Approximate values: calculated results with some random noise added.

For the AlP0.875Sb0.125/Al0.125Ga0.875As heterojunction, strained to GaAs (001), we find the approximate HSE06 with spin–orbit coupling valence band offset of the first layer with respect to the second layer to be about -0.43 eV.
For a system consisting of the Ge/AlAs0.9375Sb0.0625 heterojunction, strained to Ge (110), the approximate HSE06 with spin–orbit coupling valence band offset of the first layer with respect to the second layer is about 0.81 eV.
Density functional theory with approximate HSE06 with spin–orbit coupling puts the valence band offset of the first layer with respect to the second layer for the Si0.09375Ge0.90625/Si0.25Ge0.75 heterojunction, strained to Ge (001) at 0.19 eV.
For the valence band offset of the first layer with respect to the second layer for the GaSb/Al0.3125Ga0.6875Sb heterojunction, strained to GaSb (001), the approximate HSE06 with spin–orbit coupling value is 0.05 eV.
If you need the valence band offset of the first layer with respect to the second layer for the GaAs0.9375P0.0625/In0.1875Al0.8125As heterojunction, strained to GaAs (001), approximate HSE06 with spin–orbit coupling gives about 0.34 eV.
The valence band offset of the first layer with respect to the second layer that approximate HSE06 with spin–orbit coupling assigns to the In0.5Al0.375Ga0.125As0.125P0.875/In0.5Al0.5As0.5P0.5 heterojunction, strained to GaAs (001) is about -0.1 eV.
The valence band offset of the first layer with respect to the second layer that approximate HSE06 with spin–orbit coupling assigns to the Al0.0625Ga0.9375As0.5625P0.4375/In0.25Ga0.75P heterojunction, strained to GaAs (001) is 0.30 eV.
This section concerns the InAs0.6875P0.3125/InP heterojunction, strained to InP (001), whose valence band offset of the first layer with respect to the second layer in approximate HSE06 with spin–orbit coupling is 0.44 eV.
For the MgTe/Hg0.4375Mg0.5625Te heterojunction, strained to CdTe (001), the valence band offset of the first layer with respect to the second layer expected from approximate HSE06 with spin–orbit coupling is about -0.25 eV.
Going by approximate HSE06 with spin–orbit coupling, the valence band offset of the first layer with respect to the second layer for the In0.125Al0.4375Ga0.4375N/In0.1875Al0.8125N heterojunction, strained to Mg0.1875Zn0.8125O (0001) (remark: this method failed a lab check: barrier for holes) should be about 0.1 eV.
For the Si0.96875Sn0.03125/Si0.5Ge0.5 heterojunction, strained to Si0.84375Ge0.15625 (110), the valence band offset of the first layer with respect to the second layer at the approximate HSE06 with spin–orbit coupling level of theory is -0.24 eV.
For the In0.125Al0.875N/Al0.6875Ga0.3125N heterojunction, strained to GaN (0001) (remark: this method failed a lab check: barrier for holes), we find the approximate HSE06 with spin–orbit coupling valence band offset of the first layer with respect to the second layer to be 0.1 eV.
This section concerns the Ge/AlP0.625Sb0.375 heterojunction, strained to Ge (110), whose valence band offset of the first layer with respect to the second layer in approximate HSE06 with spin–orbit coupling is about 0.9 eV.
Approximate HSE06 with spin–orbit coupling | the Al0.75Ga0.25As/Ge heterojunction, strained to Cd0.1875Mg0.8125S (110) | valence band offset of the first layer with respect to the second layer | about -1.20 eV
